Estimates from a network trained on simulations for materials that may not exist (not calculations)

Ba₂Sr₂UTeO₁₀ [No. 2]
functional: ML-r²SCAN
hole mass parallel to the c-axis: 5.8 m₀

Sc₂Al₄O₉ [No. 165]
functional: ML-r²SCAN
hole mass parallel to the c-axis: 2.83 m₀